Within ML-r2SCAN with HSE06 band edges, interstitial Te (Teᵢ) in hexagonal In₃PO₄ in No. 173 (at the chemical potential limit most favorable to the defect) (remark: further charges may be stable) is found to have a formation energy ΔEf with the Fermi level at the center of the bandgap of 1.99 eV.

Within ML-r2SCAN with HSE06 band edges, a vacant Nd site (VNd) in triclinic NdMoO₄I in No. 2 (at the chemical potential limit most favorable to the defect) (remark: further charges may be stable) is found to have a formation energy ΔEf with the Fermi level at the center of the bandgap of 3.61 eV.

Interstitial H (Hᵢ) in tetragonal Cs₂PdI₄ in No. 123 was studied in an ML model of the study of a defect (r2SCAN+rVV10, against HSE06's band edges) (remark: further charges may be stable), where its defect formation enthalpy at mid-gap EF under the growth conditions most favourable to the defect equals 1.68 eV.

Within ML-r2SCAN+rVV10 with HSE06 band edges, substitutional Sb on the Se site (SbSe) in monoclinic BaAsSe₃ in No. 14 (at the chemical potential limit most favorable to the defect) (remark: further charges may be stable) is found to have a formation energy ΔEf with the Fermi level at the center of the bandgap of 2.07 eV.

Interstitial H (Hᵢ) in rhombohedral ZnZrN₂ in No. 166 (at the chemical potential limit most favorable to the defect) was studied in ML-r2SCAN with HSE06 band edges (remark: further charges may be stable), where its formation energy ΔEf with the Fermi level at the center of the bandgap equals 0.91 eV.

Within ML-r2SCAN with HSE06 band edges, substitutional Sn on the Se site (SnSe) in rhombohedral BaSeO₃ (barium selenite) in No. 161 (at the chemical potential limit most favorable to the defect) (remark: further charges may be stable) is found to have a formation energy ΔEf with the Fermi level at the center of the bandgap of 2.07 eV.

A vacant O site (VO) in orthorhombic Sr₂GeO₄ (strontium orthogermanate) in No. 40 (at the chemical potential limit most favorable to the defect) was studied in ML-r2SCAN+rVV10 with HSE06 band edges (remark: further charges may be stable), where its formation energy ΔEf with the Fermi level at the center of the bandgap equals 0.64 eV.

Interstitial Cl (Clᵢ) in monoclinic Sb₂Te₃ (antimony telluride) in No. 12 was studied in an ML model of the study of a defect (r2SCAN+rVV10, against HSE06's band edges) (remark: further charges may be stable), where its defect formation enthalpy at mid-gap EF under the growth conditions most favourable to the defect equals 1.39 eV.

Within ML-r2SCAN with HSE06 band edges, substitutional Sm on the Nd site (SmNd) in orthorhombic BaNdGaO₄ in No. 19 (at the chemical potential limit most favorable to the defect) (remark: further charges may be stable) is found to have a formation energy ΔEf with the Fermi level at the center of the bandgap of 0.10 eV.

Within an ML model of the study of a defect (r2SCAN, against HSE06's band edges), substitutional B on the Si site (BSi) in trigonal SiC (silicon carbide) in No. 156 (remark: further charges may be stable) is found to have a defect formation enthalpy at mid-gap EF under the growth conditions most favourable to the defect of 1.54 eV.

Within an ML model of the study of a defect (r2SCAN+rVV10, against HSE06's band edges), interstitial N (Nᵢ) in orthorhombic Al₄Sb₂Te₃ in No. 44 (remark: further charges may be stable) is found to have a defect formation enthalpy at mid-gap EF under the growth conditions most favourable to the defect of 2.93 eV.

Ga on Nb's site in As7Nb3O18 in P1 (in the growth that favours it most) was studied in ML-r2SCAN with HSE06 band edges (remark: further charges may be stable), where its formation energy ΔEf with the Fermi level at the center of the bandgap equals 0.94 eV.

Within ML-r2SCAN with HSE06 band edges, substitutional Rh on the Sn site (RhSn) in tetragonal TiSnO₄ in No. 109 (at the chemical potential limit most favorable to the defect) (remark: further charges may be stable) is found to have a formation energy ΔEf with the Fermi level at the center of the bandgap of 0.33 eV.

Within ML-r2SCAN with HSE06 band edges, F on O's site in TiO2 in C2/m (in the growth that favours it most) (remark: further charges may be stable) is found to have a formation energy ΔEf with the Fermi level at the center of the bandgap of -1.46 eV.

Within an ML model of the study of a defect (r2SCAN+rVV10, against HSE06's band edges), substitutional Mg on the Al site (MgAl) in monoclinic Be₂AlSbTe₂ in No. 9 (remark: further charges may be stable) is found to have a defect formation enthalpy at mid-gap EF under the growth conditions most favourable to the defect of 0.33 eV.

Within an ML model of the study of a defect (r2SCAN, against HSE06's band edges), Ga on Sn's site in Mg2SnGeN4 in Pc (remark: further charges may be stable) is found to have a defect formation enthalpy at mid-gap EF under the growth conditions most favourable to the defect of 1.13 eV.